Calculated results with some random noise added

At the approximate HSE06 hybrid DFT level, an In–Cl defect pair (In_{Zn}–Cl_{O}) in zincite (ZnO) shows a binding energy Eb (energy cost of separating the pair) for Fermi level in the middle of the gap of -0.77 eV.
At the approximate HSE06 hybrid DFT level, Hf on Si's site next to Zr on Si's site in alpha-quartz SiO2 (P3221) shows a binding energy Eb (energy cost of separating the pair) for (Hf_{Si}-Zr_{Si})⁺¹ formed from Hf_{Si}⁰ + Zr_{Si}⁰ + h⁺ of 0.73 eV.
According to approximate HSE06 hybrid DFT, a vacancy–Al defect pair (V_{O}–Al_{Hf}) in ordered Hf₀.₅Zr₀.₅O₂ (Pc) (ordered alloy phase) has a binding energy Eb (energy cost of separating the pair) for (Al_{Hf}-V_{O})⁻¹ formed from Al_{Hf}⁻¹ + V_{O}⁰ of 0.56 eV.
At the approximate HSE06 hybrid DFT level, a Mn–Ca defect pair (Mn_{Ga}–Ca_{Ga}) in wurtzite GaN (P6₃mc) shows a binding energy Eb (energy cost of separating the pair) for (Ca_{Ga}-Mn_{Ga})⁻¹ formed from Ca_{Ga}⁻¹ + Mn_{Ga}⁰ of 0.48 eV.
According to approximate HSE06 hybrid DFT, a vacancy–vacancy defect pair (V_{Si}–V_{Si}) in zinc-blende Si₀.₅Ge₀.₅ (F4̄3m) (ordered alloy phase) (remark: v_Si–v_Si(-2) can rearrange into a lower defect; v_Si–v_Si can rearrange into a lower defect) has a binding energy Eb (energy cost of separating the pair) for (V_{Si}-V_{Si})⁻² formed from V_{Si}⁻¹ + V_{Si}⁻¹ of 0.37 eV.
According to approximate HSE06 hybrid DFT, La on Zr's site next to Nb on Zr's site in monoclinic ZrO2 (P21/c) has a binding energy Eb (energy cost of separating the pair) for (La_{Zr}-Nb_{Zr})⁻² formed from La_{Zr}⁻¹ + Nb_{Zr}⁻¹ of 0.3 eV.
According to approximate HSE06 hybrid DFT, a Sc–Be defect pair (Sc_{Al}–Be_{Al}) in wurtzite AlN (P6₃mc) has a binding energy Eb (energy cost of separating the pair) for (Be_{Al}-Sc_{Al})⁻¹ formed from Be_{Al}⁻¹ + Sc_{Al}⁰ of -0.04 eV.
According to approximate HSE06 hybrid DFT, C on Al's site next to La on Al's site in α-Al2O3 (R-3c) (remark: C_Al–La_Al(-5) can rearrange into a lower defect; C_Al–La_Al(-5) has rearranged away from the named sites; the host may rearrange around C_Al–La_Al(-5); C_Al–La_Al(-5) may not be converged; the host may rearrange around C_Al(-3)) has a binding energy Eb (energy cost of separating the pair) for Fermi level at the conduction band minimum of 4.15 eV.
According to approximate HSE06 hybrid DFT, a P–Be defect pair (P_{C}–Be_{Si}) in 4H-SiC has a binding energy Eb (energy cost of separating the pair) for neutral defects of 3.8 eV.
At the approximate HSE06 hybrid DFT level, a N–Be defect pair (N_{O}–Be_{Ga}) in beta-Ga₂O₃ (remark: Be_Ga–N_O(+6) has rearranged away from the named sites; the host may rearrange around Be_Ga–N_O(+6); Be_Ga–N_O(+6) may not be converged) shows a binding energy Eb (energy cost of separating the pair) for (Be_{Ga}-N_{O})⁺⁶ formed from Be_{Ga}⁺¹ + N_{O}⁺⁴ + h⁺ of 2.9 eV.
At the approximate HSE06 hybrid DFT level, an O–O defect pair (Oᵢ–Oᵢ) in β-Si₃N₄ (P6₃/m) (remark: O_i–O_i can rearrange into a lower defect; the host may rearrange around O_i(-2)) shows a binding energy Eb (energy cost of separating the pair) for (Oᵢ-Oᵢ)⁻² formed from Oᵢ⁻² + Oᵢ⁰ of 1.57 eV.
According to approximate HSE06 hybrid DFT, a N–Ta defect pair (Nᵢ–Ta_{Hf}) in monoclinic HfO₂ (remark: Ta_Hf–N_i can rearrange into a lower defect; N_i(-3) can rearrange into a lower defect; the host may rearrange around N_i(-3); N_i can rearrange into a lower defect) has a binding energy Eb (energy cost of separating the pair) for (Ta_{Hf}-Nᵢ)⁻³ formed from Ta_{Hf}⁰ + Nᵢ⁻³ of 0.41 eV.
According to approximate HSE06 hybrid DFT, Sn on In's site next to a vacancy of Ga in InGaZnO4 (P2/m) (an ordered alloy) (remark: Sn_In–v_Ga(+3) can rearrange into a lower defect; the host may rearrange around Sn_In–v_Ga(+3); the host may rearrange around v_Ga(0); v_Ga can rearrange into a lower defect) has a binding energy Eb (energy cost of separating the pair) for (Sn_{In}-V_{Ga})⁺³ formed from Sn_{In}⁺¹ + V_{Ga}⁰ + 2 h⁺ of 0.96 eV.
According to approximate HSE06 hybrid DFT, a Nb–C defect pair (Nb_{W}–C_{S}) in 2H-WS₂ has a binding energy Eb (energy cost of separating the pair) for (C_{S}-Nb_{W})⁻¹ formed from C_{S}⁰ + Nb_{W}⁻¹ of -0.06 eV.
According to approximate HSE06 hybrid DFT, a Si–Mg defect pair (Si_{As}–Mg_{Ga}) in zinc-blende GaAs (F4̄3m) has a binding energy Eb (energy cost of separating the pair) for neutral defects of -0.01 eV.
According to approximate HSE06 hybrid DFT, a N–N defect pair (N_{O}–N_{O}) in rutile GeO₂ has a binding energy Eb (energy cost of separating the pair) for neutral defects of -0.31 eV.
At the approximate HSE06 hybrid DFT level, a Na–In defect pair (Na_{Cd}–In_{Cd}) in zinc-blende CdTe (F4̄3m) shows a binding energy Eb (energy cost of separating the pair) for Fermi level in the middle of the gap of 0.79 eV.
At the approximate HSE06 hybrid DFT level, a Li–B defect pair (Liᵢ–B_{Ge}) in diamond-cubic Ge shows a binding energy Eb (energy cost of separating the pair) for (B_{Ge}-Liᵢ)⁰ formed from B_{Ge}⁻¹ + Liᵢ⁺¹ of -0.13 eV.
At the approximate HSE06 hybrid DFT level, F on O's site next to Ge on In's site in bixbyite In2O3 (Ia-3) shows a binding energy Eb (energy cost of separating the pair) for neutral defects of 0.22 eV.
According to approximate HSE06 hybrid DFT, a Cr–Sn defect pair (Crᵢ–Sn_{Si}) in diamond cubic Si (Fd3̄m) has a binding energy Eb (energy cost of separating the pair) for neutral defects of -0.42 eV.
According to approximate HSE06 hybrid DFT, interstitial H next to interstitial H in cubic Y2O3 (Ia-3) has a binding energy Eb (energy cost of separating the pair) for (Hᵢ-Hᵢ)⁰ formed from Hᵢ⁻¹ + Hᵢ⁺¹ of 0.62 eV.